Approximate values from a learned model for materials that may not exist (not simulated directly).

ML-r2SCANh run on CeTm(BH4)6 [Fm-3] finished: density = 2.12 g/cm³
ML-r2SCAN+rVV10 run on AcH2(111) [Fm-3m]/HfS2(0001) [P-3m1] junction finished: interface dipole = -2.79 eV
ML-r2SCAN shifted to the HSE06 gap run on Ge2ScO4Cl [P4/mmm] finished: refractive index at 589 nm (across c) = 2.12
ML-DFT-r2SCAN run on Sr11Si9As16 [P2_1/c] finished: r2SCAN gap without the coupling = 1.13 eV
ML-r2SCAN+rVV10 run on KH(100) [Fm-3m]/TaNi2(001) [I4/mmm] junction finished: shortest distance across = 1.69 Å
ML-DFT-r2SCAN run on CoPdP (cobalt palladium phosphide) [P4/nmm] finished: hydrostatic bulk modulus = 199 GPa
ML-DFT-r2SCAN run on Li3Zn4In6Rh4Au [I-4m2] finished: highest plasma frequency = 5.50 eV
ML-DFT-r2SCAN run on LaAgInNi2 [I-4m2] finished: lowest plasmon = 11.6 eV